Properties predicted by machine learning (not first-principles results)

- triclinic C12H8ClNO5S in P-1, triclinic: ML-HSE06 estimated Eg 3.24 eV
- GaYOxNy glass (Ga:Y = 62:38, O:N = 52:48): ML-r2SCAN+rVV10 (remark: a learned potential made the glass) formation energy per atom -1.89 eV atom⁻¹
- Si0.58Ta0.37Nb0.05O2.21 glass: ML-HSE06 (remark: a learned potential made the glass) estimated energy gap including band tails 5.05 eV
- bismuth-II, dilute Al dopant: ML-r2SCAN+rVV10 ΔH_sol (elemental solute reference) 0.59 eV
- orthorhombic SrYNaSe2S in Cmcm, orthorhombic: ML-r2SCAN and r2SCAN+rVV10 ε∞ 5.22
- monoclinic WO(P2O7) in C2/m, monoclinic, H at an interstitial site (H_i): ML-r2SCAN+rVV10 with HSE06 band edges (remark: further charges may be stable) (0/1+) defect level above the top of the valence band 2.63 eV
- thortveitite-type indium disilicate, neutral Si vacancy (V_Si), Si-rich chemical potentials: ML-r2SCAN defect formation energy 14.13 eV
- hexagonal CaY3CuAu3AlSi3 in P63/mmc, hexagonal, (11-22) slab: ML-r2SCAN WF 3.72 eV
- GaAs(001) with a LaPb3 overlayer: ML-r2SCAN with HSE06 band edges (remark: this method failed a lab check) Schottky barrier Φn 0.34 eV
- monolayer antimonene on W(110): ML-r2SCAN+rVV10 unrelaxed work of separation W_sep 1.86 J/m2
- MgGa2Br8 in I422: ML-r2SCAN+rVV10 hole effective mass 3.5 m₀
- K0.5Ag0.5NbO3/K0.5Ag0.5Ta0.5Sb0.5O3 on BiAl0.75Sc0.25O3(001): an ML model of a dielectric-dependent hybrid with spin–orbit coupling (remark: this method failed a lab check) ΔEv (K0.5Ag0.5NbO3 relative to K0.5Ag0.5Ta0.5Sb0.5O3) 0.62 eV
- V in Im-3m, dilute Zr solute: ML-r2SCAN ΔH_sol (elemental solute reference) 1.18 eV
- trigonal Li2SrPbSb2 in P-3m1, trigonal: ML-r2SCAN+rVV10 electron effective mass 0.234 m₀
- Be2ZrGeO6 in R-3: ML-HSE06 estimated Eg 5.90 eV
- orthorhombic ScSi(010)/hexagonal WSe2(0001) junction: ML-r2SCAN+rVV10 (remark: this method failed a lab check) ideal work of separation 0.74 J/m2
- monoclinic ordered Ca2Ti2.5Hf0.5O8 in Cm, monoclinic, (010) slab: ML-r2SCAN ionization potential (IP) 6.41 eV
- MnZn5 in Cmmm, (151) surface: ML-r2SCAN surface formation energy 1.06 J/m2
- tetragonal AgZn2InSe4 in I-4, tetragonal, temperature: 300: ML-r2SCAN+rVV10 Tr(κL)/3 of the isotopically pure material at room temperature (BTE, r2SCAN functional) 2.35 W/(m·K)
- amorphous Te16Sb6S65Si13: an ML model of a learned potential ρ 2.91 g cm⁻³
- Ge0.09Sb0.11Te0.13Se0.67 glass: an ML model of a learned potential ρ 4.65 g cm⁻³
- Pa-3 MgTe2(100) on Pbcm CaNb2O4(100): ML-r2SCAN+rVV10 (remark: this method failed a lab check) ideal work of separation 1.03 J/m2
- hexagonal Mg2NiRh in P63/mmc, hexagonal: ML-r2SCAN intraband plasma frequency 4.44 eV
- orthorhombic Cu2CaO3 in Cmc21, orthorhombic: ML-r2SCAN ε∞ 5.70
- WNiCoIr in I-4m2: ML-r2SCAN shear modulus G 124 GPa
- monoclinic Hf2Pt2BiGa in Pm, monoclinic: ML-r2SCAN hole effective mass 0.59 m₀
- rhombohedral TlYNbO2 in R3, rhombohedral, (01-12) slab: ML-r2SCAN WF 3.05 eV
- orthorhombic CuBSe2 in Pna21, orthorhombic, evaluated at temperature T = 300 K: ML-r2SCAN isotopically pure κph 7.3 W/(m·K)
- orthorhombic ZnBeO2 in Pna21, orthorhombic: ML-r2SCAN r2SCAN-calculated ε_inf 3.53
- Au alloyed with Tl (T = 600 K): ML-r2SCAN GB segregation free energy -0.38 eV
- monolayer MoSi2N4 on Al(111): ML-r2SCAN+rVV10 unrelaxed work of separation W_sep 0.32 J/m2
- monoclinic Ta2Mo2C3 in C2/m, monoclinic: ML-PBEsol estimated Eg 0.00 eV